Neural-network predictions for known or invented materials.

Tl2ZrSnTe4 (space group C2/m) was studied in ML-r2SCAN+rVV10, where its formation energy equals -0.61 eV/atom. CdInSbTe (space group R3m) was studied in ML-r2SCAN+rVV10, where its mean lattice thermal conductivity with one isotope of each element at 300 K by the Boltzmann equation in r2SCAN equals 5.7 W/(m K). Ir(001) deposited on NaF(001) was studied in ML-r2SCAN+rVV10 with HSE06 band edges, where its electron barrier equals 4.92 eV. Within ML-DD-RSH-CAM, C_P in Cu4SiP8 (space group I4_1/a) (remark: further charges may be stable) is found to have a transition level above valence band (0/-1) of 0.16 eV. Within ML-r2SCAN+rVV10, B12H14N4O5 (space group P-1) is found to have a mean electron effective mass of 4.9 m_e. Within ML-r2SCAN, without spin-orbit coupling, over all directions, Ba2Sn2SbF12 (space group C2/c) is found to have a mean electron effective mass of 5.7 m_e. Within ML-r2SCAN+rVV10, SbI3Br2F6 (space group P-1) is found to have a hole mass of 2.47 m_e. The (001) surface plane of Li4Y3BiS8 (space group Cm) was studied in ML-r²SCAN, where its surface energy equals 0.45 J/m2. Within ML-GW (G0W0 from r2SCAN), Nb2Mo2O11 (space group R-3m) is found to have an estimated band gap of 3.76 eV. a P4/mmm FePt(001)/C2/c Y2GeO5(10-1) junction was studied in ML-r2SCAN+rVV10 (remark: this method failed a lab check), where its work of separation equals 1.59 J/m². Within ML-r²SCAN, Ba2Mg4InGa3 (space group I4/mmm) is found to have a shear modulus of 25.1 GPa. the Sc(10-10)/ML MoSSe (S side down) junction was studied in ML-r2SCAN+rVV10, where its unrelaxed work of separation equals 4.03 J/m². Within ML-r²SCAN, Sr2Rh2Co15 (space group R-3m) is found to have a formation energy of 0.06 eV/atom. RuAl(110) deposited on MgTiO3(10−14) was studied in ML-r2SCAN+rVV10 (remark: this method failed a lab check), where its work of separation equals 1.26 J/m². Within ML-r²SCAN, the interface between Ti2AlC and H-terminated diamond(110) is found to have an interface energy of 0.80 J/m². Within ML-HSE, the (010) surface plane of KYO2 (space group C2/c) (from the bulk band edges) is found to have an ionization energy of 4.45 eV.